Throughout this document, values are a machine-learned model's estimates of what the named functional would produce, not calculations or measurements. Some random noise has been added.

Within ML-estimated HSE06, the complex binding energy (energy cost of separating the pair) for neutral pair from neutral constituents for a Na dopant on a Ge site complexed with a W interstitial in zinc blende Si0.5Ge0.5 (ordered arrangement of the alloy atoms) comes to about 2.1 eV.
Turning to a substitutional B atom at the boundary between Si(111) and a film of BaGe (relaxed from COD 2311050) (remark: an idealized interface), the ML-estimated r²SCAN minimum segregation energy (interface minus semiconductor interior, at the most favourable site) amounts to about -0.80 eV.
The Eb (energy released on pairing) for neutral defects that ML-estimated HSE06 assigns to a defect pair of a substitutional B dopant and a substitutional Cd dopant in diamond-cubic germanium is 0.3 eV.
Density functional theory with ML-estimated HSE06 puts the binding energy for the 1NN complex of the Si_S substitutional defect with one Au atom in place of a host Mo atom in 1L MoS2 (remark: all defects neutral) at 1.5 eV.
Estimated Eb for neutral pair from neutral constituents (positive means attraction) for the O-N pair (Oᵢ–N_F) in cubic CaF₂ (ML-estimated HSE06): 4.6 eV.
The ML-estimated HSE06 prediction for the total association energy (energy released when the vacancy and all dopants come together, all species neutral) of the vacancy-centred PSe2V cluster in Ge is about 5.45 eV.
This section concerns a nearest-neighbor Ruᵢ–Al_Si pair in zinc-blende Si₀.₅Ge₀.₅ (an ordered alloy), whose E_bind (neutral defects, > 0 is attractive) in ML-estimated HSE06 is 1.3 eV.
The binding energy of the complex (neutral pair from neutral constituents, energy cost of separating the pair) obtained with ML-estimated HSE06 for Hf on Ge's site next to interstitial vanadium in zinc-blende SiGe (F-43m, an ordered alloy) is 0.9 eV.
We report the ML-estimated r²SCAN segregation energy per atom (most stable interface position minus a position inside the semiconductor) for a single Zn atom replacing Ge at an interface site in the Pd2Si/Ge(111) stack (remark: an idealized interface) as -1.1 eV.
Going by ML-estimated r²SCAN, the relaxed separation work (lower of the values for leaving the impurity on the film or on the substrate) for Tl(0001) in contact with sinoite-structured Si2N2O(110) across an interface containing 8.9e14 atoms/cm² of C (remark: not checked against measurements) should be 1.1 J/m^2.
System: one vanadium atom in an interstitial position located at the Si(100)/ScB12 boundary (remark: an idealized interface); functional: ML-estimated r²SCAN; interfacial segregation energy: -3.21 eV.
Evaluating the segregation energy for the Hf2Ni (relaxed from COD 1524523)/Si(100) interface with a single Fe interstitial (remark: an idealized interface) with ML-estimated r²SCAN gives -2.4 eV.
